Machine-learning estimates, not calculations

Q: What does ML-estimated r²SCAN+rVV10 give for K(110) deposited on Pd-terminated PdCoO2(0001) (remark: this method has passed no lab check, and failed one on pairs that react)?
A: The work of separation (WoS) is 1.43 J/m^2.

Q: What does ML-estimated r²SCAN+rVV10 give for a film of VFeSb(110) on BaHfN2(001)?
A: The work of interfacial separation is 0.83 J/m^2.

Task: estimate the ML-estimated r²SCAN+rVV10 result for a film of LaZn(111) on LiPd(0001).
Answer: work of interfacial separation 2.83 J/m^2

Task: estimate the ML-estimated r²SCAN+rVV10 result for a film of Nb21S8(100) on WSi2(001).
Answer: work of interfacial separation 4.02 J/m^2